| formula | symmetry | method | remark | result |
|---|---|---|---|---|
| orthorhombic NiV$_2$Nb$_2$B$_4$ (1 0 1) | Cmmm | ML-r2SCAN | - | work function Φ 4.5 eV |
| Ca3MgGa2 | P4/mmm | ML-r2SCAN | - | plasma energy ħω_p 5.4 eV |
| monoclinic Ag$_9$Ir$_2$ | P2$_1$/c | ML-r2SCAN | - | plasma energy ħω_p 4.3 eV |
| Ge/In$_x$Al$_{1-x}$P (x = 0.9375) heterojunction, strained to GaP (001) | - | ML-HSE06 + SOC | this method failed a lab check | band offset VBM(Ge) − VBM(In$_{0.9375}$Al$_{0.0625}$P) 0.9 eV |